Surrogate-model predictions

LiTaO3 [R3c], N atom at an interstitial site [+1], rhombohedral by ML-predicted HSE06 => energy barrier for diffusion (excluding formation) 1.41 eV
beta-Ga2O3, Mo on Ga's site next to Nb on Ga's site by estimated HSE06 => stabilization energy of the pair in Mo_Ga(0) + Nb_Ga(+1) → Mo_Ga–Nb_Ga(+1) 0.21 eV
germanium, Ga_Ge-Zn_Ge pair by surrogate HSE06 => binding energy associated with Ga_Ge(-1) + Zn_Ge(-2) + h⁺ → Ga_Ge–Zn_Ge(-2) -0.38 eV
4H-SiC [P6₃mc], tin substituting for carbon next to vanadium substituting for silicon by surrogate HSE06 => binding energy for neutral defects (positive = bound) 0.94 eV
GaP [F-43m], Si migration by the interstitial mechanism, zinc-blende, charge 0 by ML-r2SCAN => activation energy for migration 0.77 eV
monoclinic ZrO2 [P21/c], Cd_Zr-Ti_Zr pair by ML-predicted HSE06 => binding energy (positive if they attract) (Fermi level at the conduction band's bottom) -0.33 eV
zircon-type HfSiO4, Al on Hf's site next to Zn on Hf's site by surrogate HSE06 => energy lowering upon pairing, Al_Hf(0) + Zn_Hf(0) → Al_Hf–Zn_Hf(0) 0.87 eV
diamond cubic Si, Cl_i-H_i pair by ML-HSE06 => binding energy (positive if they attract) (Cl_i(+1) + H_i(-1) → Cl_i–H_i(0)) 1.72 eV